compound & functional & metal–substrate distance [Å] \\
\hline
Ni(111) on Mo-ended Mo3Si(110) (A15 structure) & ML-r2SCAN+rVV10 & 1.66 \\
Ta(110)–In$_2$O$_3$(0001) (corundum structure) interface & ML-r2SCAN+rVV10 & 1.61 \\
V(110) on Mo2C(111) (ζ-Fe2N structure) & ML-r2SCAN+rVV10 & 1.27 \\
Mo(110)–HfGeO$_4$(001) (scheelite structure) interface & ML-r2SCAN+rVV10 & 1.47 \\
Li(110) on LaScO3(010) (orthorhombic perovskite structure) & ML-r2SCAN+rVV10 & 1.07 \\
CuZn(110)–NiGe(111) (MnP structure) interface & ML-r2SCAN+rVV10 & 1.83 \\
Nb(110)–MoN-terminated MoN(11−20) (δ-MoN structure) interface & ML-r2SCAN+rVV10 & 1.85 \\
Ga(010)–TiSi-terminated Ti$_5$Si$_3$(10−11) (Mn5Si3 structure) interface & ML-r2SCAN+rVV10 & 1.31 \\
W(110)–Si$_2$N$_2$O(110) (sinoite structure) interface & ML-r2SCAN+rVV10 & 1.96 \\
W(110)–Ti-terminated Ti$_2$AlN(0001) (211 MAX structure) interface & ML-r2SCAN+rVV10 & 2.34 \\
Re(0001)–C(0001) (graphite structure) interface & ML-r2SCAN+rVV10 & 2.42 \\
Ag(001)–CaWO$_4$(001) (scheelite structure) interface & ML-r2SCAN+rVV10 & 2.42 \\
Pt(111)–IrSi(011) (MnP structure) interface & ML-r2SCAN+rVV10 & 1.76 \\
Hf(0001)–SrSnO$_3$(001) (orthorhombic perovskite structure) interface & ML-r2SCAN+rVV10 & 0.97 \\
Ga(010)–Li-terminated LiAlO$_2$(101) (γ-LiAlO2 structure) interface & ML-r2SCAN+rVV10 & 1.69 \\
Cu(001)–La$_2$SiO$_5$(100) (X1 oxyorthosilicate structure) interface & ML-r2SCAN+rVV10 & 2.21 \\